Pt6GaAl2 (Immm) was studied in ML-r2SCAN, where its P-wave velocity V_P equals 4.3 km s⁻¹.
Zr₂Pd₂₁B₆ (Fm3̄m, #225) was studied in ML-r2SCAN, where its P-wave velocity V_P equals 5.2 km s⁻¹.
Sr3Tl6O11F2 (P21) was studied in ML-r2SCAN, where its P-wave velocity V_P equals 4.1 km s⁻¹.
CaMg₄S₉ (P1, #1) was studied in ML-r2SCAN, where its P-wave velocity V_P equals 6.2 km s⁻¹.
Within ML-r2SCAN, ScCoIr₆ (Fm3̄m, #225) is found to have a P-wave velocity V_P of 5.2 km s⁻¹.
PtAlS (P1̄, #2) was studied in ML-r2SCAN, where its P-wave velocity V_P equals 4.6 km s⁻¹.
Within ML-r2SCAN, La2PtCu2 (P63mc) is found to have a P-wave velocity V_P of 3.3 km s⁻¹.
Cu₁₀Sb₈Te₅As₅ (Pc, #7) was studied in ML-r2SCAN+rVV10, where its P-wave velocity V_P equals 3.9 km s⁻¹.
La4NbIn (F-43m) was studied in ML-r2SCAN, where its P-wave velocity V_P equals 3.1 km s⁻¹.
Within ML-r2SCAN+rVV10, Sr₂Pt₃ (Immm, #71) is found to have a P-wave velocity V_P of 3.6 km s⁻¹.
PdRh₅In₄ (P4/mmm, #123) was studied in ML-r2SCAN, where its P-wave velocity V_P equals 4.9 km s⁻¹.
Within ML-r2SCAN+rVV10, Sr₂Sc₂Se₅ (Cmc2₁, #36) is found to have a P-wave velocity V_P of 4.3 km s⁻¹.